Surrogate-model predictions for possibly hypothetical materials (not first-principles results).

Task: estimate the ML-r²SCAN+rVV10 result for a-(Hf₀.₈₆Zr₀.₁₄)O₂ (remark: a learned potential made the glass).
Answer: energy of formation from the elements -3.73 eV atom⁻¹